Estimated by a model fitted to DFT

| crystal | symmetry | case | method | remark | result |
|---|---|---|---|---|---|
| diamond cubic Si | Fd-3m | Pt on Si's site next to Ti on Si's site | ML-predicted hybrid DFT (HSE06) | shallow levels aren't counted | transition level above valence band (+1/0) 0.31 eV |
| monoclinic zirconia | - | B substituting for Zr next to Ca substituting for Zr | estimated hybrid DFT (HSE06) | shallow levels aren't counted | transition level above valence band (0/-1) 1.01 eV |
| 3C-silicon carbide | - | In substituting for Si next to a vacant C site | surrogate hybrid DFT (HSE06) | shallow levels aren't counted | transition level above valence band (+1/0) 1.93 eV |
| monoclinic hafnium oxide | P2$_{1}$/c, no. 14 | B substituting for Hf next to the N interstitial | ML-predicted hybrid DFT (HSE06) | shallow levels aren't counted | transition level above valence band (+4/+2) 0.6 eV |
| beta-gallium oxide | - | Ge substituting for Ga next to a Ga interstitial | estimated hybrid DFT (HSE06) | shallow levels aren't counted | transition level above valence band (+2/0) 4 eV |
| alpha-alumina | R$\bar{3}$c, no. 167 | C substituting for O next to Sb substituting for Al | ML-estimated hybrid DFT (HSE06) | shallow levels aren't counted | transition level above valence band (+4/+2) 2.07 eV |
| alpha-quartz silica | P3$_{2}$21, no. 154 | B substituting for Si next to the Cu interstitial | estimated hybrid DFT (HSE06) | shallow levels aren't counted | transition level above valence band (0/-2) 6.86 eV |
| carbon | Fd$\bar{3}$m, no. 227 | substitutional Sn next to the Be interstitial | ML-estimated hybrid DFT (HSE06) | shallow levels aren't counted | transition level above valence band (+1/0) 3.21 eV |
| diamond-cubic germanium | - | substitutional C next to the vanadium interstitial | ML-estimated hybrid DFT (HSE06) | shallow levels aren't counted | transition level above valence band (+2/+1) 0.16 eV |
| HZO | Pc, no. 7 | As substituting for Zr next to Sr substituting for Hf, ordered mixed crystal | ML-estimated hybrid DFT (HSE06) | shallow levels aren't counted | transition level above valence band (+1/-1) 1.2 eV |